Estimates for ideal, clean interfaces

Calculations on the trigonal MgI₂(0001)/4H-CdBr₂(0001) [4H polytype] interface with estimated r²SCAN+rVV10 yield a work of separation of 0.2 J/m². Calculations on the cubic CoSi₂(110)/rhombohedral NaHF₂(112̄0) interface with estimated r²SCAN+rVV10 (remark: this method failed a lab check: work of separation) yield a work of separation of 0.7 J/m². With estimated r²SCAN+rVV10, we obtain for Pbcn Mo2C(010) on P21/m ZrSe3(001) (remark: this method failed a lab check: work of separation) a work of separation of 1.9 J/m². With estimated r²SCAN+rVV10, we obtain for P-62m TaN(10-10) on R-3m B6P(0001) (remark: this method failed a lab check: work of separation) a work of separation of 5.2 J/m². With estimated r²SCAN+rVV10, we obtain for the La₂SiO₅(100)/Bi(0001) interface (remark: this method failed a lab check: a work of adhesion's change between two substrates) a work of separation of 0.4 J/m². With estimated r²SCAN+rVV10, we obtain for the bcc Nb(110)/cubic TiPtGe(110) interface (remark: this method failed a lab check: work of separation) a work of separation of 3.9 J/m². With estimated r²SCAN+rVV10, we obtain for the C15 ZrW₂(111)/rhombohedral Bi(011̄2) interface a work of separation of 3.3 J/m². With estimated r²SCAN+rVV10, we obtain for the cubic TiC(100)/hexagonal TiB₂(101̄2) interface a work of separation of 4.2 J/m². Calculations on the rock-salt NdSb(100)/rhombohedral Ba₂NF(101̄4) interface with estimated r²SCAN+rVV10 (remark: this method failed a lab check: work of separation) yield a work of separation of 0.7 J/m². With estimated r²SCAN+rVV10, we obtain for the cubic CoSi₂(110)/rhombohedral Sb₂Te₃(0001) interface (remark: this method failed a lab check: work of separation) a work of separation of 0.9 J/m². Calculations on the B2 HoMg(100)/tetragonal CoPt(101) interface with estimated r²SCAN+rVV10 yield a work of separation of 3.8 J/m². Calculations on the cubic GaN(110)/tetragonal BaHI(001) interface with estimated r²SCAN+rVV10 yield a work of separation of 0.6 J/m².